Cs2K3Sr4Mg3Sb3Te14 (space group Cmcm), interstitial Te, in the growth that favours it most | ML-r2SCAN+rVV10 with HSE06 band edges (remark: further charges may be stable) | formation energy with the Fermi level at midgap 1.1 eV
amorphous Si91Al9 oxynitride with 10% N | ML-r2SCAN+rVV10 (remark: a learned potential made the glass) | density 2.4 g cm⁻³
FeW(011̄2) slab (space group R3̄m) | ML-r2SCAN | E_vac − EF 4.5 eV
S₃SbSc₂Y (space group P3̄m1) | ML-r2SCAN+rVV10 | B0 64 GPa
amorphous SiO₂/HfO₂ gate stack with 75% Sn–25% Ce oxide dipole layer | ML-r2SCAN (remark: a learned potential made the glass; this method failed a lab check; the HfO2 is largely crystalline) | ΔVt -0.17 V
gamma-lithium phosphate, Li monovacancy, defect formation energy minimized over growth conditions | ML-r2SCAN with HSE06 band edges (remark: further charges may be stable) | formation energy with the Fermi level at midgap -0.6 eV
HfRhIrAl (space group F-43m) | ML-r2SCAN | formation energy from the elements -1.0 eV per atom
tetragonal SrHBr(001) deposited on cubic YN(100) | ML-r2SCAN+rVV10 with HSE06 band edges | valence band offset (SrHBr relative to YN) -3.4 eV
CuAu(101) on MoSi2(001) (molybdenum disilicide structure) | ML-r2SCAN+rVV10 (remark: this method failed a lab check) | ideal work of separation (W_sep) 2.8 J m-2
IrSSi (space group P2₁/c) | ML-r2SCAN (remark: without LO-TO splitting) | highest phonon wavenumber at q = 0 (without LO–TO splitting) 541 cm^-1
GeO₆Sn₂ (space group P2₁3) | ML-r2SCAN | r2SCAN-calculated ε_inf 3.9
N₆Re₃Zr (space group P6₃/mcm) | ML-PBEsol | B0 243 GPa
Au(001) deposited on SrO(110) (rock salt type) | ML-r2SCAN+rVV10 with HSE06 band edges | Ec − EF at the interface 2.4 eV
CdSe₄Zn₃ (space group P4̄m2) | ML-HSE06 | clamped-ion dielectric permittivity ε(∞) 6.0
MgIn3 (space group P4/mmm) | ML-r2SCAN | shear modulus 10 GPa
amorphous Ca-doped Ga₂O₃ (20 cation % Ca) | ML-r2SCAN with HSE06's shift (remark: a learned potential made the glass; this method failed a lab check) | estimated optical gap E_opt from Tauc extrapolation 3.6 eV
amorphous germanium-tellurium-sulfur (15 at.% Ge, 49 at.% Te and 36 at.% S) | ML-r2SCAN+rVV10 (remark: a learned potential made the glass) | formation energy 0.0 eV per atom
Ga₂PdSr₈ (space group C2/m) | ML-r2SCAN | plasma energy 1.7 eV
F₁₂Sb₂Sr (space group P1̄) | ML-HSE06 | estimated band gap Eg 7.3 eV
Cd2Ge2AsP3 (space group C2), interstitial H | an ML model of the study of a defect (r2SCAN, against HSE06's band edges) (remark: further charges may be stable) | mid-gap defect formation energy in the most favourable chemical-potential limit 1.3 eV
B₈Cr₃Tc(010) slab (space group Pm) | ML-RPBE | RPBE adsorption energy of Cl -1.2 eV
GeO₅Sr₃(0001) slab (space group P3̄1m) | ML-r2SCAN | ionisation energy 4.1 eV
Ge₄STe₃ (space group R3m) | ML-r2SCAN+rVV10 | average linear thermal expansion coefficient at room temperature 14 10⁻⁶/K
Fe₅In₆Ni (space group Cmmm) | ML-r2SCAN | estimated band gap Eg 0.0 eV